Estimates from a network trained on simulations for known or invented materials (not first-principles results):

compound  theory  remark  εs
amorphous germanium-silicon-sulfur (5 at.% Ge, 33 at.% Si and 62 at.% S)  ML-r2SCAN meta-GGA  a learned potential made the glass  5.5
amorphous Sn73Zr22In5 oxide  ML-r2SCAN meta-GGA  a learned potential made the glass  16
a-Si0.586N0.414:H (71 at.% H, density 1.970 g/cm³)  ML-r2SCAN meta-GGA  a learned potential made the glass  5.9
a-B-Si-Al-O (cation ratio B:Si:Al = 50:32:18)  ML-r2SCAN meta-GGA  a learned potential made the glass  4.0
a-Si-Mg-Ta-O (cation ratio Si:Mg:Ta = 70:23:7)  ML-r2SCAN meta-GGA  a learned potential made the glass  5.7
amorphous La45Si35Hf20 oxide  ML-r2SCAN meta-GGA  a learned potential made the glass  16
a-Al-Mg-Si-Hf-O (cation ratio Al:Mg:Si:Hf = 42:22:21:15)  ML-r2SCAN meta-GGA  a learned potential made the glass  9
amorphous Zr oxynitride with 34% N  ML-r2SCAN meta-GGA  a learned potential made the glass  28